Estimates, from a fitted model

Columns: ML-estimated melting point [kelvin]; ML-estimated bulk modulus K [GPa]; ML-estimated room-temperature thermal conductivity [W/(m K)]
HoNS 1700 114 5.2
Cu6Y 1300 112 58
Zn3Si5 900 80 9
VSeCl7 420 10.5 0.9
Y26Be8In9 1400 58 4.1
Ti5Fe3 1500 160 14
Mn2Ga8InAu4 780 96 21
Tm2Os2O7 2000 197 3.4
TaLi2 (Fd-3m) 1000 51 27
Cr4O 1800 171 10
LuBS3 1400 67 2.8
SrGa2SnS6 1200 39.6 1.0
Dy6WO12 2400 158 2.3
BaGeSe2 1300 33.5 1.0
K8GeSe6 1000 19.1 0.9
PrMgCo4 1300 99 14
WSe3 (Pnma) 1100 30.8 4.4
Cu2HgSrS4 1100 59 0.9
ZnP (Pnma) 1200 81 3.0
Nb3PdSe10 1200 43.5 2.5
Fe2Au 1400 144 36
Rb3EuCl6 980 16.4 1.1
Ru2CoSb 1600 221 35
Eu5Co3 860 28.5 1.6
LaScSiO5 2100 128 3.4
Br6CeK3 910 15.3 0.74
LiO3Cl (P2_13) 500 28.5 1.6
F9NaNdTa 890 37.3 1.1
In2Fe3Se2 980 54 1.6
BaAl4HgS8 1400 38.7 0.73
CaCr2 1400 70 10
Sr5Cu2H6CS3O21 1000 56 1.6